Estimates for ideal, clean interfaces

F-43m TiPtGe(100) on P4/nmm BaHCl(101) / ML-r2SCAN+rVV10 / work of separation 1.35 J/m2
ZrRu(111) [Pm-3m] with a Sc5Ge3(0001) [P63/mcm] overlayer / ML-r2SCAN+rVV10 / work of separation 4.27 J/m2
TiSi2(010) [Fddd] with a LiPb(11-20) [R-3m] overlayer / ML-r2SCAN+rVV10 / work of separation 1.33 J/m2
Pm-3m ZrRu(100) on Cmcm Pd3S(001) / ML-r2SCAN+rVV10 / work of separation 4.64 J/m2
ZnO(10-10) [P63mc] with a Cu(100) [Fm-3m] overlayer / ML-r2SCAN+rVV10 (remark: this method failed a lab check: work of separation) / work of separation 1.69 J/m2
Cu3Al(001) [Pmmn] with a Pd(111) [Fm-3m] overlayer / ML-r2SCAN+rVV10 / work of separation 3.87 J/m2
NiSb2(010) [Pnnm] with a TbMg(100) [Pm-3m] overlayer / ML-r2SCAN+rVV10 / work of separation 2.76 J/m2
V3Ge(110) [Pm-3n] with a MnIr(112) [P4/mmm] overlayer / ML-r2SCAN+rVV10 / work of separation 5.55 J/m2
HgF2(100) [Fm-3m] with a DyCl3(001) [Cmcm] overlayer / ML-r2SCAN+rVV10 / work of separation 0.6 J/m2
Ti(10-10) [P63/mmc] with a MgCu2(110) [Fd-3m] overlayer / ML-r2SCAN+rVV10 / work of separation 3.57 J/m2
Na2PtO2(011) [Immm] with a ZnS(110) [F-43m] overlayer / ML-r2SCAN+rVV10 / work of separation 0.45 J/m2
Fd-3m ZrW2(110) on P63/mcm Hf5Ge3(10-10) / ML-r2SCAN+rVV10 / work of separation 5.95 J/m2
CoGe2(110) [Cmce] with a NbN(10-10) [P-6m2] overlayer / ML-r2SCAN+rVV10 / work of separation 2.09 J/m2
CdBr2(0001) [P63mc] [4H polytype] with a La2O2Se(0001) [P-3m1] overlayer / ML-r2SCAN+rVV10 / work of separation 0.37 J/m2
RuS2(100) [Pa-3] with a ScRh3(100) [Pm-3m] overlayer / ML-r2SCAN+rVV10 (remark: this method failed a lab check: work of separation) / work of separation 3.09 J/m2
Pnma ZrPtGe(001) on Fm-3m ScAs(100) / ML-r2SCAN+rVV10 / work of separation 1.95 J/m2
Si-terminated A15-type V3Si(111)–Pb(111) interface / ML-r2SCAN+rVV10 (remark: this method has passed no lab check, and failed one on pairs that react) / work of separation 1.91 J/m2
Th2N2Te(101) [I4/mmm] with a Li(100) [Im-3m] overlayer / ML-r2SCAN+rVV10 (remark: this method failed a lab check: work of separation) / work of separation 1.1 J/m2
PdGe(011) [Pnma] with an Y3Ge5(011) [Fdd2] overlayer / ML-r2SCAN+rVV10 / work of separation 1.75 J/m2
LaRh2(111) [Fd-3m] with a Pb(111) [Fm-3m] overlayer / ML-r2SCAN+rVV10 / work of separation 2.27 J/m2
Sr2NI(0001) [R-3m] with an InN(0001)A [P63mc] overlayer / ML-r2SCAN+rVV10 / work of separation 0.54 J/m2
Cu2ZnSnSe4(100) [I-4] with a ThP(100) [Fm-3m] overlayer / ML-r2SCAN+rVV10 (remark: this method failed a lab check: work of separation) / work of separation 1.39 J/m2
Cmcm YGe(001) on P63/mmc Ti2GaC(0001) / ML-r2SCAN+rVV10 / work of separation 2.91 J/m2
AlB2(0001) [P6/mmm] with a TaRu(110) [P4/mmm] overlayer / ML-r2SCAN+rVV10 / work of separation 4.54 J/m2
RbBr(100) [Fm-3m] with a CrB(111) [Cmcm] overlayer / ML-r2SCAN+rVV10 (remark: this method failed a lab check: work of separation) / work of separation 0.4 J/m2
C(110) [Fd-3m] with a LaRu2(110) [Fd-3m] overlayer / ML-r2SCAN+rVV10 (remark: this method failed a lab check: work of separation) / work of separation 4.46 J/m2
Cmcm CaAg(010) on Fm-3m Li3Sb(110) / ML-r2SCAN+rVV10 (remark: this method failed a lab check: work of separation) / work of separation 0.96 J/m2
Ru2B3(10-12) [P63/mmc] with a MoP2(021) [Cmc21] overlayer / ML-r2SCAN+rVV10 / work of separation 2.93 J/m2
BaAu2P4(001) [Fddd] with a VRh3(110) [Pm-3m] overlayer / ML-r2SCAN+rVV10 (remark: this method failed a lab check: work of separation) / work of separation 3.55 J/m2
MoC(11-20) [P-6m2] with a TiAl3(112) [I4/mmm] overlayer / ML-r2SCAN+rVV10 / work of separation 4.26 J/m2
ThN(111) [Fm-3m] with a HfIr3(111) [Pm-3m] overlayer / ML-r2SCAN+rVV10 / work of separation 4.41 J/m2
Sb2Te2Se(0001) [R-3m] with a W(100) [Pm-3n] overlayer / ML-r2SCAN+rVV10 (remark: this method failed a lab check: work of separation) / work of separation 2.36 J/m2